We used a machine-learned model to estimate what the named method would give for every value below; these are not calculations or measurements. Some random noise has been added.

The E_bind (neutral defects, energy cost of separating the pair) obtained with estimated HSE06 for the Sc_i–Ti_Zn pair in cubic zinc sulphide is 0.8 eV.
Question: For a defect pair of antimony at the selenium position and chromium at the tungsten position in 2H-tungsten(IV) selenide, what is the binding energy (positive if they attract) (between neutral defects) in estimated HSE06? Answer: 0.54 eV.
With estimated HSE06, the complex binding energy (neutral defects, positive if bound) for Mn on B's site next to interstitial Ta in h-BN (P63/mmc) is about 2.3 eV.
Based on estimated HSE06, the binding energy (isolated defects minus complex) for neutral defects for the (N(O) + Sn(Al)) complex in corundum (aluminium oxide) is estimated at 5.72 eV.
With estimated HSE06, the complex binding energy (neutral pair from neutral constituents, > 0 is attractive) for Br on C's site next to F on C's site in C (Fd-3m) is 6.5 eV.
